Crystal	Symmetry	Method	Modulus of elasticity in shear [GPa]
orthorhombic TaSiB3	Cmcm, no. 63	ML-r²SCAN	168
Y8PoP7Rh20	Amm2	ML-r²SCAN	69